{"compound": "TaMnFeGe", "space_group": "F-43m", "system": "at 300 K", "method": "ML-r²SCAN", "phonon thermal conductivity of the isotopically pure crystal [W/mK]": 25.2}
{"compound": "Pt12CuSn3", "space_group": "P4/mmm", "method": "ML-r²SCAN", "rigidity modulus [GPa]": 66}
{"compound": "SiO2/HfO2 (amorphous, oxide dipole layer with Tm/Sc = 50/50)", "method": "ML-r²SCAN", "remark": "a learned potential made the glass; this method failed a lab check; the HfO2 is largely crystalline", "threshold voltage shift [V]": -0.189}
{"compound": "Al-Si-Hf-O glass (cation ratio Al:Si:Hf = 41:36:23)", "method": "ML-r²SCAN", "remark": "a learned potential made the glass", "static relative permittivity": 8.3}
{"compound": "antimony-tellurium-selenium glass (27 at.% Sb, 61 at.% Te and 12 at.% Se)", "method": "ML-HSE", "remark": "a learned potential made the glass", "predicted band gap excluding tail states [eV]": 1.17}
{"compound": "BaLa11Zr2Sb16 (barium lanthanum zirconium antimonide)", "space_group": "No. 187", "method": "ML-r²SCAN+rVV10", "incompressibility [GPa]": 58}
{"compound": "BaCdSbF", "space_group": "No. 129", "method": "ML-r²SCAN+rVV10, without spin-orbit coupling, averaged at 300 K, over all directions", "average hole effective mass [m0]": 0.43}
{"compound": "I4/mmm TiAl3(001) on I-42d AgGaTe2(110)", "method": "ML-r²SCAN+rVV10", "remark": "this method failed a lab check", "work of separation (WoS) [J/m2]": 1.75}
{"compound": "AuV/a-Al2O3, with 7 O/nm² at the interface", "method": "ML-r²SCAN", "remark": "a learned potential made the glass; this method failed a lab check", "effective workfunction Φ_eff [eV]": 5.31}
{"compound": "intermetallic Ir3Ti(100) slab", "space_group": "No. 59", "method": "ML-r²SCAN+rVV10", "workfunction [eV]": 5.09}
{"compound": "Bi2O3 (010) with a Bi (0001) overlayer", "method": "ML-r²SCAN+rVV10", "remark": "this method failed a lab check", "interfacial cleavage energy [J/m2]": 0.30}
{"compound": "Sr6Ta2NbRhO15", "space_group": "No. 123", "method": "ML-HSE", "electronic dielectric constant": 4.44}